Task: estimate the ML-HSE06+SOC result for the interface of Hg0.0625Mg0.9375Te with Hg0.6875Cd0.3125Se0.1875Te0.8125, coherently strained to (110)-oriented CdS0.1875Te0.8125 (remark: this method failed a lab check).
Answer: electron barrier from the first layer into the second -1.58 eV

Q: What does ML-r2SCAN meta-GGA give for the Co host with Cl solute at T = 500 K?
A: The free energy of segregation to grain boundaries is -1.26 eV.

Task: estimate the ML-r2SCAN meta-GGA result for Ca6TeS2Cl6 (P2/m).
Answer: static dielectric constant 7.9

Q: What does ML-r2SCAN meta-GGA give for a (010) slab of In5 S6 (C2/m)?
A: The work function is 4.39 eV.

Task: estimate the ML-r²SCAN+rVV10 result for melt-quenched amorphous Zn–Si–Al–O (27.9 at.% Zn, 10 at.% Si, 5.7 at.% Al and 56.4 at.% O) (remark: a learned potential made the glass).
Answer: density 4.29 g/cm³

Q: What does an ML model of the study of adsorption in HSE06 (starting from r²SCAN's structures) give for the (01-15) surface of YScP2 (R-3m)?
A: The adsorption energy of OH by HSE06 is -0.51 eV.

Q: What does ML-r2SCAN meta-GGA give for crystalline VC on top of a-HfO2, with 7 interfacial O atoms per nm² (remark: a learned potential made the glass)?
A: The unrelaxed work of separation is 3.32 J/m².

Task: estimate the ML-r²SCAN+rVV10 result for melt-quenched amorphous Si–Al–Sr–O (14.5 at.% Si, 14.5 at.% Al, 10.2 at.% Sr and 60.9 at.% O) (remark: a learned potential made the glass).
Answer: formation energy -3.20 eV/atom

Q: What does ML-r2SCAN meta-GGA give for a (11-20) slab of Ba2 Ge1 Li1 (R3m)?
A: The work function is 2.25 eV.

Q: What does ML-r²SCAN with HSE06's shift give for melt-quenched amorphous Hf–Lu–O (23.6 at.% Hf, 11.6 at.% Lu and 64.7 at.% O) (remark: a learned potential made the glass; this method failed a lab check)?
A: The predicted Tauc gap is 5.49 eV.

Task: estimate the ML-r²SCAN, quasi-harmonic to first order result for Ba2Na3CaMg3 (Pmm2).
Answer: mean linear thermal expansion at 300 K by r2SCAN 27.4 10⁻⁶/K

Q: What does ML-r²SCAN+rVV10 with HSE06 band edges give for GaN(110) [F-43m] with a RbLuO2(0001) [R-3m] overlayer?
A: The valence offset (film less substrate) is 2.12 eV.

Q: What does ML-r2SCAN meta-GGA give for Sr2AgGe8 (P4/mmm)?
A: The predicted band gap is 0.00 eV.

Q: What does ML-HSE06+SOC give for Al0.125Ga0.875As0.8125P0.1875/In0.75Al0.0625Ga0.1875As on Al0.75Ga0.25P(001) (remark: this method failed a lab check)?
A: The electron barrier from the first layer into the second is -0.73 eV.

Q: What does ML-r²SCANh give for Fe2 O9 Sc4 (P21/c)?
A: The formation energy is -3.16 eV per atom.

Task: estimate the ML model of a dielectric-dependent hybrid+SOC result for the interface of β-AlIn0.5Ga0.5O3 with β-Al0.75In0.5Ga0.75O3, coherently strained to (010)-oriented β-In0.25Ga1.75O3 (remark: this method failed a lab check).
Answer: electron barrier from the first layer into the second -0.07 eV

Task: estimate the ML-r2SCAN meta-GGA result for Ge3 Mg4 Ni1 (I-42m) (remark: without LO-TO splitting).
Answer: highest zone-center phonon 295 cm⁻¹

Q: What does an ML model of a learned potential give for amorphous Ta55Al39Y6 oxynitride with 20% N?
A: The density is 6.09 g/cm³.

Q: What does ML-r²SCAN+D3 give for melt-quenched amorphous GeSiTeSe (atomic ratio Ge:Si:Te:Se = 37:24:15:24) (remark: a learned potential made the glass)?
A: The predicted gap without tail states is 1.28 eV.

Q: What does ML-r²SCAN+rVV10 give for Cu2 Pt1 S2 Te2 Zn1 (Fmm2)?
A: The bulk modulus is 78 GPa.

Q: What does ML-r2SCAN meta-GGA give for Pt1 Sc2 Zr1 (Cmcm)?
A: The predicted band gap is 0.00 eV.

Q: What does ML-r²SCAN with HSE06's shift give for melt-quenched amorphous GeAsTeSe (atomic ratio Ge:As:Te:Se = 33:19:29:19) (remark: a learned potential made the glass; this method failed a lab check)?
A: The predicted Tauc gap is 0.71 eV.

Task: estimate the ML-r2SCAN meta-GGA result for amorphous Sb91N9 at 2.263 g/cm³ (remark: a learned potential made the glass).
Answer: static dielectric constant 29.0

Task: estimate the ML-r2SCAN meta-GGA result for Be15 Co1 Pd2 (R-3m).
Answer: formation energy -0.23 eV per atom

Task: estimate the ML-HSE06+SOC result for the interface of In0.875Al0.125As0.5625P0.4375 with MgSe, coherently strained to (110)-oriented InP (remark: this method failed a lab check).
Answer: hole barrier from the first layer into the second 1.74 eV

Task: estimate the ML-r²SCAN with HSE06 band edges result for the interface between YCu2 and ZnS(001) (remark: this method failed a lab check).
Answer: electron barrier 0.84 eV

Q: What does ML-r²SCAN+D3 give for amorphous Ge28As7Sb4S48Se13 (remark: a learned potential made the glass)?
A: The formation energy is -0.21 eV/atom.

Q: What does ML-HSEsol give for Ir1 La4 Se1 Te2 (P2/m)?
A: The predicted band gap is 0.00 eV.

Task: estimate the ML-r²SCAN+rVV10 result for Br6 Dy1 K2 Li1 (Fm-3m).
Answer: shear modulus 11.3 GPa

Q: What does ML-r²SCAN+rVV10 with HSE06 band edges give for As2Te3(001) [C2/m] with a Bi2SiO5(100) [Cmc21] overlayer?
A: The valence offset (film less substrate) is -2.68 eV.

Task: estimate the ML-HSE06+SOC result for the interface of CdS0.375Se0.5625Te0.0625 with Zn0.25Cd0.75S0.4375Te0.5625, coherently strained to (001)-oriented GaSb (remark: this method failed a lab check).
Answer: electron barrier from the first layer into the second 0.38 eV

Task: estimate the ML-r2SCAN meta-GGA result for a (110) slab of Ga2 Pd1 Ta1 (I4/mmm).
Answer: work function 4.37 eV